Machine-learning estimates, not calculations

1. monoclinic SrGa₄O₇(100) on top of rhombohedral LiRhO₂(10-14): ML-r2SCAN+rVV10 work of separation 2.11 J/m2
2. rock-salt ThSe(100) on top of L12 ThRh₃(100): ML-r2SCAN+rVV10 work of separation 4.2 J/m2
3. cubic InAs(100) on top of rock-salt NiO(100): ML-r2SCAN+rVV10 work of separation 1.04 J/m2
4. A-type Nd₂O₃(0001) on top of orthorhombic YF₃(101): ML-r2SCAN+rVV10 work of separation 1.11 J/m2
5. R-3m SnSb2Te4(0001) on Fd-3m Si(111): ML-r2SCAN+rVV10 work of separation 1.06 J/m2
6. tetragonal HfSiS(001) on top of TaN(11-20) [P-6m2]: ML-r2SCAN+rVV10 work of separation 1.63 J/m2
7. cubic Cu₃Au(111) on top of AuCu3-type TmIn₃(100): ML-r2SCAN+rVV10 work of separation 2.38 J/m2
8. trigonal MgBe₂N₂(10-11) on top of orthorhombic RuAs₂(010): ML-r2SCAN+rVV10 work of separation 0.7 J/m2
9. cubic Na₂Se(110) on top of trigonal SrZn₂P₂(10-11): ML-r2SCAN+rVV10 work of separation 0.57 J/m2
10. Im-3m W(110) on Pnma ZrGe(001): ML-r2SCAN+rVV10 work of separation 3.45 J/m2
11. trigonal HfSe₂(0001) on top of layered antiperovskite Na₄OI₂(001): ML-r2SCAN+rVV10 work of separation 0.21 J/m2
12. tetragonal BaNb₄O₆(001) on top of orthorhombic Pb₂OClF(010): ML-r2SCAN+rVV10 (remark: this method failed a lab check: work of separation) work of separation 0.61 J/m2